Machine-learning estimates, not calculations

trigonal tantalum hemicarbide (01-11) on top of brownmillerite barium indate (100) by ML-r2SCAN+rVV10 (remark: this method failed a lab check: work of separation) → work of separation W_sep 2.85 J m⁻²
fcc copper(100) on top of orthorhombic germanium monosulfide (100) by ML-r2SCAN+rVV10 (remark: this method failed a lab check: work of separation) → work of separation W_sep 1.3 J m⁻²
NaCl-type ThGe(100) on top of cubic cesium lead fluoride (100) by ML-r2SCAN+rVV10 (remark: this method failed a lab check: work of separation) → work of separation W_sep 1.03 J m⁻²
Fm-3m Li2O(111) on R-3m RbHoSe2(0001) by ML-r2SCAN+rVV10 → work of separation W_sep 0.19 J m⁻²